Learned estimates of DFT results for materials that may not exist (not first-principles results)

ML-r²SCAN run on Nb₃Rh/SiGe(001) metal-semiconductor junction finished: interface energy = 0.17 J/m²
ML-r²SCAN run on AcOI (actinium oxyiodide) in P4/nmm, No. 129 finished: high-frequency dielectric constant = 4.36
ML-r²SCAN+rVV10 with HSE06 band edges run on Ba₂TiSi₂O₈(100)/Sr₂TiO₄(001) finished: barrier height for holes going from Ba₂TiSi₂O₈ to Sr₂TiO₄ = -1.87 eV
ML-r²SCAN+rVV10 with HSE06 band edges run on KCl(100)/trigonal SiO₂(011̄1), fit 3 finished: barrier height for holes going from KCl to SiO₂ = 1.50 eV
ML-r²SCAN with HSE06 band edges run on TiCo₃/4H-SiC(0001) metal-semiconductor junction (remark: this method failed a lab check) finished: n-type Schottky barrier height = 1.37 eV
ML-r²SCAN run on Li2NiSe in Cmcm finished: shear modulus = 27.7 GPa
ML-r²SCAN run on Cs₂H₂₆C₂₉N₄O₁₄ in P2₁, No. 4 (remark: without LO-TO splitting) finished: maximum zone-center phonon frequency (no LO-TO splitting) = 3442 cm^-1
ML-r²SCAN+rVV10 with HSE06 band edges run on MgGeP₂(110)/RbI(100) finished: barrier height for holes going from MgGeP₂ to RbI = 1.22 eV
ML-r²SCAN+rVV10 run on amorphous In74Si16Zn10 oxide (remark: a learned potential made the glass) finished: density (d) = 6.10 g/cm3
ML-r²SCAN run on Sr₂BiY₃O₈ in R3m, No. 160 (remark: without LO-TO splitting) finished: maximum zone-center phonon frequency (no LO-TO splitting) = 575 cm^-1
ML-r²SCAN run on Y₅Al₃Ga₂O₁₅ in P3m1, No. 156 (remark: without LO-TO splitting) finished: maximum zone-center phonon frequency (no LO-TO splitting) = 821 cm^-1
ML-HSE run on Ca₂AlGeP in P2₁/m, No. 11 finished: high-frequency dielectric constant = 11.0